Estimates for ideal, clean interfaces

compound	functional	remark	work of separation [J/m2]
fcc Cu(100) on a scheelite HfGeO$_4$(001) substrate	surrogate r²SCAN+rVV10	this method failed a lab check: work of separation	0.89
face-centered cubic Pt(111) on an orthorhombic Sc$_2$Se$_3$(001) substrate	surrogate r²SCAN+rVV10	this method failed a lab check: work of separation	1.65
C49 ZrSi$_2$(021) on a cubic Cu$_3$TaSe$_4$(110) substrate	surrogate r²SCAN+rVV10	this method failed a lab check: work of separation	1.06
monoclinic NbAs$_2$(20-1) on a tetragonal AgYTe$_2$(001) substrate	surrogate r²SCAN+rVV10	this method failed a lab check: work of separation	0.89
trigonal MgI$_2$(0001) on a high-temperature BaGeO$_3$(001) substrate	surrogate r²SCAN+rVV10	-	0.24
orthorhombic TlAgTe(100) on a SnSe(100) (Pnma) substrate	surrogate r²SCAN+rVV10	-	0.39
hexagonal Pt$_2$B(10-10) on a tetragonal AgAlSe$_2$(103) substrate	surrogate r²SCAN+rVV10	this method failed a lab check: work of separation	1.5
hexagonal Zr$_3$Al$_3$C$_5$(0001) on a cubic TiRu(111) substrate	surrogate r²SCAN+rVV10	-	3.47
hexagonal Ti$_2$GaC(0001) on a tetragonal NbAs(001) substrate	surrogate r²SCAN+rVV10	-	4.31
F-43m InP(100) on Fd-3m ZnGa2O4(100)	surrogate r²SCAN+rVV10	-	2.29
orthorhombic SnS(100) on a monoclinic VS$_4$(11-1) substrate	surrogate r²SCAN+rVV10	-	0.31
I-43d Cu15Si4(110) on I4/mcm Co2B(101)	surrogate r²SCAN+rVV10	-	3.93
B32 LiGa(111) on a hexagonal Cd(0001) substrate	surrogate r²SCAN+rVV10	-	0.93
trigonal Sb$_2$Te(0001) on a tetragonal Mo$_3$B$_2$(100) substrate	surrogate r²SCAN+rVV10	-	2.42
trigonal SiTe$_2$(01-11) on a tetragonal Pt$_2$Si(101) substrate	surrogate r²SCAN+rVV10	-	1.35
tetragonal Nb$_3$Si$_2$(110) on a tetragonal Sn(101) substrate	surrogate r²SCAN+rVV10	-	2.81
delafossite PtCoO$_2$(01-12) on a tetragonal Co$_2$B(101) substrate	surrogate r²SCAN+rVV10	-	2.97
I4/mcm Ta2B(001) on Fm-3m Mg2Sn(111)	surrogate r²SCAN+rVV10	this method failed a lab check: work of separation	1.81
I4/mmm WSi2(110) on P-6m2 MoP(10-10)	surrogate r²SCAN+rVV10	-	2.52
tetragonal ZnGa$_2$S$_4$(100) on an α-B$_6$O(01-12) substrate	surrogate r²SCAN+rVV10	-	1.74
SnSe(100) (Pnma) on a hexagonal PrBr$_3$(10-10) substrate	surrogate r²SCAN+rVV10	-	0.25
D03 LaMg$_3$(110) on an orthorhombic ZnSiN$_2$(010) substrate	surrogate r²SCAN+rVV10	this method failed a lab check: work of separation	2.16
orthorhombic Ag$_3$PS$_4$(100) on a trirutile MgSb$_2$O$_6$(001) substrate	surrogate r²SCAN+rVV10	-	0.76
P4/mmm CoPt(001) on Pnma BiCuS2(001)	surrogate r²SCAN+rVV10	this method failed a lab check: work of separation	2.56